Estimated by a model fitted to DFT

At the ML-r2SCAN+rVV10 level, a NbPd3(112)/hexagonal Co(10-10) junction shows a work of separation of 4.1 J/m².

According to ML-r2SCAN+rVV10, a Mo2C(010)/Ti2AlC(0001) junction has a work of separation of 4.8 J/m².

At the ML-r2SCAN+rVV10 level, I4/mcm Cr5B3(101) on P42/n Zr3Ge(100) shows a work of separation of 5.1 J/m².

At the ML-r2SCAN+rVV10 level, a cubic BN(111)B/TlSbTe2(0001) junction shows a work of separation of 0.5 J/m².

According to ML-r2SCAN+rVV10, a Bi(0001)/HfRu(110) junction has a work of separation of 1.8 J/m².

According to ML-r2SCAN+rVV10, a Re(0001)/NbSe3(10-1) junction has a work of separation of 1.6 J/m².

At the ML-r2SCAN+rVV10 level, a Bi(01-12)/Pd(100) junction shows a work of separation of 2.7 J/m².

At the ML-r2SCAN+rVV10 level, a Ti2O(0001)/Li3Sb(111) junction (remark: this method failed a lab check: work of separation) shows a work of separation of 1.5 J/m².

According to ML-r2SCAN+rVV10, an InGaAs2(100) [zincblende (110)]/BaMoO4(001) junction has a work of separation of 0.5 J/m².

According to ML-r2SCAN+rVV10, a SrNiF6(11-20)/GaF3(0001) junction has a work of separation of 0.4 J/m².

At the ML-r2SCAN+rVV10 level, Pnma Ru2Si(010) on Fd-3m YIr2(100) shows a work of separation of 3.9 J/m².

At the ML-r2SCAN+rVV10 level, a TiTe2(0001)/Cu2SiS3(010) junction (remark: this method failed a lab check: work of separation) shows a work of separation of 0.2 J/m².

At the ML-r2SCAN+rVV10 level, P63/mmc NiAs(10-10) on P-421m BaS3(001) (remark: this method failed a lab check: work of separation) shows a work of separation of 0.7 J/m².

According to ML-r2SCAN+rVV10, Pnma Sb2Se3(100) on P4mm PbTiO3(100) has a work of separation of 0.4 J/m².

According to ML-r2SCAN+rVV10, an α-W(100)/Fe3Si(100) junction has a work of separation of 5.5 J/m².

At the ML-r2SCAN+rVV10 level, the La(111)/Zr-terminated ZrB2(0001) interface (remark: this method has passed no lab check, and failed one on pairs that react) shows a work of separation of 2.7 J/m².

According to ML-r2SCAN+rVV10, a ZrIr3(100)/RhSi(110) junction has a work of separation of 4.6 J/m².

At the ML-r2SCAN+rVV10 level, a CuSe2(001)/MnTe(10-12) junction (remark: this method failed a lab check: work of separation) shows a work of separation of 0.6 J/m².

At the ML-r2SCAN+rVV10 level, the Be(0001)/KTaO3(110) interface (remark: this method failed a lab check: a work of adhesion's change between two substrates) shows a work of separation of 1 J/m².

At the ML-r2SCAN+rVV10 level, a Pt(110)/CoSi2(110) junction shows a work of separation of 4.8 J/m².

According to ML-r2SCAN+rVV10, a Nb3Te(100)/LaMg3(100) junction has a work of separation of 2.6 J/m².

According to ML-r2SCAN+rVV10, a TiIr3(100)/SrMnO3(100) junction (remark: this method failed a lab check: work of separation) has a work of separation of 4.1 J/m².

According to ML-r2SCAN+rVV10, a Cu(111)/PbF2(111) junction (remark: this method failed a lab check: work of separation) has a work of separation of 0.7 J/m².

At the ML-r2SCAN+rVV10 level, a BaZnF4(010)/CuAlSe2(101) junction shows a work of separation of 0.5 J/m².

At the ML-r2SCAN+rVV10 level, a CuAlSe2(101)/monoclinic HfO2(10-1) junction shows a work of separation of 1.2 J/m².

According to ML-r2SCAN+rVV10, a MgBr2(0001)/Al5C3N(0001) junction has a work of separation of 0.3 J/m².

According to ML-r2SCAN+rVV10, a Ti2GaC(0001)/ThN(100) junction has a work of separation of 2.4 J/m².

According to ML-r2SCAN+rVV10, a CuInSe2(101)/PbF2(110) junction has a work of separation of 0.4 J/m².

At the ML-r2SCAN+rVV10 level, a V2B3(010)/Cr(100) junction shows a work of separation of 6.6 J/m².

According to ML-r2SCAN+rVV10, a Mo2N(001)/Al(100) junction has a work of separation of 2.8 J/m².

According to ML-r2SCAN+rVV10, a GaSb(110)/Ba2PbO4(112) junction has a work of separation of 1.4 J/m².

At the ML-r2SCAN+rVV10 level, a NbAs2(001)/rhombohedral Al2O3(01-12) junction (remark: this method failed a lab check: work of separation) shows a work of separation of 1.8 J/m².